Surrogate-model predictions for real and hypothetical materials

When Sr2NiSbO6 (space group C2/m) is calculated with ML-r²SCAN+U, the enthalpy of formation is -2.23 eV atom⁻¹.
When glassy Si0.78Sr0.22O0.661N0.746 is calculated with ML-r²SCAN+rVV10 (remark: a learned potential made the glass), the gravimetric density is 3.21 g/cm^3.